Estimates, from a fitted model

Columns: ML-estimated fundamental gap [electron volts]; ML-estimated formation enthalpy per atom [eV/atom]; ML-estimated room-temperature thermal conductivity [W/(m K)]
CuCSO, 2.94 -0.47 2.21
Rb3Bi0.85Sb0.15S3, 2.28 -1.09 0.56
BaAs0.1P1.9, 1.04 -0.95 1.12
Cu2KO2, 2.00 -1.07 1.93
Cu2.7Ni0.3NO0.396, 1.30 0.04 2.67
CdInSbS, 0.74 -0.40 3.38
Li2NbAgTe4 (lithium niobium silver telluride), 1.38 -0.58 1.51
Zn0.8Co0.2S (zinc cobalt sulfide), 2.72 -0.91 4.89
Sr2SO, 4.10 -2.73 5.2
Cd0.94Hg0.06Te, 1.25 -0.49 2.21
La1.92Sr0.08O3, 5.57 -3.72 2.70
ZnBiS3 (zinc bismuth sulfide), 1.49 -0.50 0.92
Cd3Te3O10, 3.38 -1.27 1.59
Pb0.96Cd0.04O1.968 (lead cadmium oxide), 1.69 -0.95 8.3
Bi2Se2.27S0.73, 0.44 -0.30 0.87
MnIn2Pb0.95Eu0.05S5, 1.42 -0.77 0.97